Hg₀.₁₈₇₅Zn₀.₆₈₇₅Cd₀.₁₂₅Se/Hg₀.₂₅Mg₀.₇₅S₀.₇₅Te₀.₂₅ heterojunction, strained to GaAs (110) by ML-HSE06+SOC (remark: this method failed a lab check) -> valence band lineup (Hg₀.₁₈₇₅Zn₀.₆₈₇₅Cd₀.₁₂₅Se measured from Hg₀.₂₅Mg₀.₇₅S₀.₇₅Te₀.₂₅) 0.2 eV
Ga₀.₆₂₅In₀.₃₇₅As/Ga₀.₇₅Al₀.₂₅As heterojunction, strained to InP (001) by ML-HSE06+SOC (remark: this method failed a lab check) -> valence band lineup (In₀.₃₇₅Ga₀.₆₂₅As measured from Al₀.₂₅Ga₀.₇₅As) 0.0 eV
Ge₀.₇₁₈₇₅Si₀.₂₈₁₂₅/Zn₀.₈₁₂₅Hg₀.₁₈₇₅Se heterojunction, strained to Si₀.₂₅Ge₀.₇₅ (001) by ML-HSE06+SOC (remark: this method failed a lab check) -> valence band lineup (Si₀.₂₈₁₂₅Ge₀.₇₁₈₇₅ measured from Hg₀.₁₈₇₅Zn₀.₈₁₂₅Se) 0.9 eV
GaSb₀.₁₈₇₅As₀.₈₁₂₅/In₀.₁₈₇₅Al₀.₇₅Ga₀.₀₆₂₅As heterojunction, strained to GaAs (110) by ML-HSE06+SOC (remark: this method failed a lab check) -> valence band lineup (GaAs₀.₈₁₂₅Sb₀.₁₈₇₅ measured from In₀.₁₈₇₅Al₀.₇₅Ga₀.₀₆₂₅As) 0.6 eV
Ga₀.₅In₀.₅As/Cd₀.₈₇₅Mg₀.₁₂₅S₀.₈₁₂₅Te₀.₁₈₇₅ heterojunction, strained to GaSb (001) by ML-HSE06+SOC (remark: this method failed a lab check) -> valence band lineup (In₀.₅Ga₀.₅As measured from Cd₀.₈₇₅Mg₀.₁₂₅S₀.₈₁₂₅Te₀.₁₈₇₅) 0.9 eV
In0.6875Ga0.3125As/InAs0.875P0.125 on Zn0.25Cd0.3125Mg0.4375S0.75Se0.25(001) by ML-HSE06+SOC (remark: this method failed a lab check) -> valence band lineup (In₀.₆₈₇₅Ga₀.₃₁₂₅As measured from InAs₀.₈₇₅P₀.₁₂₅) 0.0 eV
In0.3125Ga0.6875Sb/Al0.5625Ga0.4375Sb on GaSb(001) by ML-HSE06+SOC (remark: this method failed a lab check) -> valence band lineup (In₀.₃₁₂₅Ga₀.₆₈₇₅Sb measured from Al₀.₅₆₂₅Ga₀.₄₃₇₅Sb) 0.4 eV
In0.25Ga0.75P/In0.375Al0.625As0.4375P0.5625 on Ge(110) by ML-HSE06+SOC (remark: this method failed a lab check) -> valence band lineup (In₀.₂₅Ga₀.₇₅P measured from In₀.₃₇₅Al₀.₆₂₅As₀.₄₃₇₅P₀.₅₆₂₅) 0.1 eV
In0.375Ga0.625As0.875Sb0.125/In0.625Al0.25Ga0.125Sb on GaAs(001) by ML-HSE06+SOC (remark: this method failed a lab check) -> valence band lineup (In₀.₃₇₅Ga₀.₆₂₅As₀.₈₇₅Sb₀.₁₂₅ measured from In₀.₆₂₅Al₀.₂₅Ga₀.₁₂₅Sb) -0.8 eV
In0.875Ga0.125As/In0.25Al0.75As0.875Sb0.125 on GaSb(001) by ML-HSE06+SOC (remark: this method failed a lab check) -> valence band lineup (In₀.₈₇₅Ga₀.₁₂₅As measured from In₀.₂₅Al₀.₇₅As₀.₈₇₅Sb₀.₁₂₅) 0.1 eV
Al₀.₅Ga₀.₅As₀.₁₂₅P₀.₈₇₅/In₀.₄₃₇₅Al₀.₃₇₅Ga₀.₁₈₇₅P heterojunction, strained to Al₀.₉₃₇₅Ga₀.₀₆₂₅As (001) by ML-HSE06+SOC (remark: this method failed a lab check) -> valence band lineup (Al₀.₅Ga₀.₅As₀.₁₂₅P₀.₈₇₅ measured from In₀.₄₃₇₅Al₀.₃₇₅Ga₀.₁₈₇₅P) 0.2 eV
Ge₀.₉₃₇₅Si₀.₀₆₂₅/Ge heterojunction, strained to GaAs (110) by ML-HSE06+SOC (remark: this method failed a lab check) -> valence band lineup (Si₀.₀₆₂₅Ge₀.₉₃₇₅ measured from Ge) -0.1 eV
GaSb₀.₉₃₇₅P₀.₀₆₂₅/AlSb heterojunction, strained to In₀.₂₅Ga₀.₇₅Sb (001) by ML-HSE06+SOC (remark: this method failed a lab check) -> valence band lineup (GaP₀.₀₆₂₅Sb₀.₉₃₇₅ measured from AlSb) 0.5 eV
In0.375Al0.625As0.4375Sb0.5625/AlAs0.1875Sb0.8125 on Zn0.03Cd0.97S(001) by ML-HSE06+SOC (remark: this method failed a lab check) -> valence band lineup (In₀.₃₇₅Al₀.₆₂₅As₀.₄₃₇₅Sb₀.₅₆₂₅ measured from AlAs₀.₁₈₇₅Sb₀.₈₁₂₅) 0.0 eV
GaSb₀.₀₆₂₅As₀.₉₃₇₅/Al₀.₆₈₇₅Ga₀.₃₁₂₅As₀.₃₇₅P₀.₆₂₅ heterojunction, strained to Ge (110) by ML-HSE06+SOC (remark: this method failed a lab check) -> valence band lineup (GaAs₀.₉₃₇₅Sb₀.₀₆₂₅ measured from Al₀.₆₈₇₅Ga₀.₃₁₂₅As₀.₃₇₅P₀.₆₂₅) 0.7 eV
Si/Ge₀.₂₈₁₂₅Si₀.₇₁₈₇₅ heterojunction, strained to Si₀.₅Ge₀.₅ (001) by ML-HSE06+SOC (remark: this method failed a lab check) -> valence band lineup (Si measured from Si₀.₇₁₈₇₅Ge₀.₂₈₁₂₅) -0.1 eV
AlAs0.6875P0.3125/Al0.25Ga0.75Sb on GaSb(001) by ML-HSE06+SOC (remark: this method failed a lab check) -> valence band lineup (AlAs₀.₆₈₇₅P₀.₃₁₂₅ measured from Al₀.₂₅Ga₀.₇₅Sb) -0.8 eV
Al₀.₀₆₂₅Ga₀.₉₃₇₅As₀.₀₆₂₅Sb₀.₉₃₇₅/Ga₀.₅₆₂₅Al₀.₄₃₇₅Sb heterojunction, strained to GaAs (001) by ML-HSE06+SOC (remark: this method failed a lab check) -> valence band lineup (Al₀.₀₆₂₅Ga₀.₉₃₇₅As₀.₀₆₂₅Sb₀.₉₃₇₅ measured from Al₀.₄₃₇₅Ga₀.₅₆₂₅Sb) 0.1 eV
GaP₀.₅As₀.₅/AlP heterojunction, strained to GaP₀.₆₈₇₅Sb₀.₃₁₂₅ (001) by ML-HSE06+SOC (remark: this method failed a lab check) -> valence band lineup (GaAs₀.₅P₀.₅ measured from AlP) 0.8 eV
Al₀.₅In₀.₅As/Ga₀.₉₃₇₅In₀.₀₆₂₅Sb heterojunction, strained to In₀.₉₃₇₅Al₀.₀₆₂₅As (001) by ML-HSE06+SOC (remark: this method failed a lab check) -> valence band lineup (In₀.₅Al₀.₅As measured from In₀.₀₆₂₅Ga₀.₉₃₇₅Sb) -0.8 eV
In0.1875Al0.125Ga0.6875As/In0.125Al0.375Ga0.5As0.8125Sb0.1875 on GaAs(001) by ML-HSE06+SOC (remark: this method failed a lab check) -> valence band lineup (In₀.₁₈₇₅Al₀.₁₂₅Ga₀.₆₈₇₅As measured from In₀.₁₂₅Al₀.₃₇₅Ga₀.₅As₀.₈₁₂₅Sb₀.₁₈₇₅) -0.2 eV
Cd₀.₃₇₅Mg₀.₆₂₅S₀.₁₂₅Te₀.₈₇₅/InSb heterojunction, strained to CdTe (001) by ML-HSE06+SOC (remark: this method failed a lab check) -> valence band lineup (Cd₀.₃₇₅Mg₀.₆₂₅S₀.₁₂₅Te₀.₈₇₅ measured from InSb) -1.1 eV
InP/Al₀.₁₂₅In₀.₈₇₅Sb heterojunction, strained to In₀.₈₇₅Al₀.₁₂₅As (001) by ML-HSE06+SOC (remark: this method failed a lab check) -> valence band lineup (InP measured from In₀.₈₇₅Al₀.₁₂₅Sb) -1.2 eV
In₀.₅Al₀.₅As₀.₇₅Sb₀.₂₅/In₀.₆₂₅Al₀.₃₇₅As₀.₇₅Sb₀.₂₅ heterojunction, strained to InAs (001) by ML-HSE06+SOC (remark: this method failed a lab check) -> valence band lineup (In₀.₅Al₀.₅As₀.₇₅Sb₀.₂₅ measured from In₀.₆₂₅Al₀.₃₇₅As₀.₇₅Sb₀.₂₅) 0.0 eV
GaSb₀.₅₆₂₅As₀.₄₃₇₅/Al₀.₄₃₇₅In₀.₅₆₂₅Sb heterojunction, strained to In₀.₂₅Ga₀.₇₅Sb (001) by ML-HSE06+SOC (remark: this method failed a lab check) -> valence band lineup (GaAs₀.₄₃₇₅Sb₀.₅₆₂₅ measured from In₀.₅₆₂₅Al₀.₄₃₇₅Sb) 0.1 eV
In₀.₂₅Ga₀.₇₅As₀.₃₇₅P₀.₆₂₅/In₀.₄₃₇₅Al₀.₅Ga₀.₀₆₂₅P heterojunction, strained to In₀.₆₂₅Ga₀.₃₇₅P (001) by ML-HSE06+SOC (remark: this method failed a lab check) -> valence band lineup (In₀.₂₅Ga₀.₇₅As₀.₃₇₅P₀.₆₂₅ measured from In₀.₄₃₇₅Al₀.₅Ga₀.₀₆₂₅P) 0.5 eV
In₀.₅₆₂₅Al₀.₁₈₇₅Ga₀.₂₅As/Ga₀.₃₇₅In₀.₆₂₅Sb heterojunction, strained to GaAs (001) by ML-HSE06+SOC (remark: this method failed a lab check) -> valence band lineup (In₀.₅₆₂₅Al₀.₁₈₇₅Ga₀.₂₅As measured from In₀.₆₂₅Ga₀.₃₇₅Sb) -1.2 eV
Ga₀.₆₂₅Al₀.₃₇₅As/In₀.₇₅Al₀.₁₈₇₅Ga₀.₀₆₂₅As heterojunction, strained to In₀.₂₅Ga₀.₇₅As (001) by ML-HSE06+SOC (remark: this method failed a lab check) -> valence band lineup (Al₀.₃₇₅Ga₀.₆₂₅As measured from In₀.₇₅Al₀.₁₈₇₅Ga₀.₀₆₂₅As) -0.2 eV
In0.5Ga0.5As0.5625Sb0.4375/Al0.125Ga0.875Sb on In0.75Al0.25As(001) by ML-HSE06+SOC (remark: this method failed a lab check) -> valence band lineup (In₀.₅Ga₀.₅As₀.₅₆₂₅Sb₀.₄₃₇₅ measured from Al₀.₁₂₅Ga₀.₈₇₅Sb) -0.3 eV
Ge/Cd0.625Mg0.375S on Si(001) by ML-HSE06+SOC (remark: this method failed a lab check) -> valence band lineup (Ge measured from Cd₀.₆₂₅Mg₀.₃₇₅S) 2.3 eV
Al₀.₈₇₅Ga₀.₁₂₅As₀.₈₇₅Sb₀.₁₂₅/MgSe heterojunction, strained to GaAs (001) by ML-HSE06+SOC (remark: this method failed a lab check) -> valence band lineup (Al₀.₈₇₅Ga₀.₁₂₅As₀.₈₇₅Sb₀.₁₂₅ measured from MgSe) 1.8 eV
In₀.₆₂₅Ga₀.₃₇₅As₀.₅₆₂₅Sb₀.₄₃₇₅/Ga₀.₃₁₂₅In₀.₆₈₇₅As heterojunction, strained to In₀.₄₃₇₅Al₀.₅₆₂₅As (110) by ML-HSE06+SOC (remark: this method failed a lab check) -> valence band lineup (In₀.₆₂₅Ga₀.₃₇₅As₀.₅₆₂₅Sb₀.₄₃₇₅ measured from In₀.₆₈₇₅Ga₀.₃₁₂₅As) 0.5 eV